formula  space group  system  theory  remark  result
(21-31) Si5As6O25 surface  R3  from the bulk band edges  ML-DFT-r2SCAN  -  ionization potential 8.94 eV
Rb7La7OsPb7Br33  C2/c  -  ML-r²SCAN+rVV10  -  electron band mass 9.4 m₀
Pmmn CuTe (001) deposited on P21/m ZrSe3 (001)  -  -  ML-r²SCAN+rVV10 with HSE06 band edges  this method failed a lab check  Φ_Bn 0.33 eV
RuMn3V6  Cm  -  ML-DFT-r2SCAN  -  estimated band gap 0.00 eV
NbTa2B3O12  I41/amd  -  ML-DFT-r2SCAN  -  estimated band gap 3.27 eV
(001) Be2CdO3 surface  Imm2  -  ML-DFT-r2SCAN  -  ionization potential 5.72 eV
amorphous aluminum-cobalt-nitrogen-hydrogen (39 at.% Al, 20 at.% Co, 10 at.% N and 31 at.% H, 2.464 g/cc)  -  -  ML-r²SCAN+rVV10  a learned potential made the glass  elastic modulus (E) 177 GPa
(101) CuTlCl2F surface  I4/mcm  -  ML-DFT-r2SCAN  -  specific surface energy 0.20 J/m^2